# Output of a DFT surrogate for materials that may not exist

SrPtCu (P213) / ML-r2SCAN / atomisation energy per atom including spin-orbit effects 4.15 eV/atom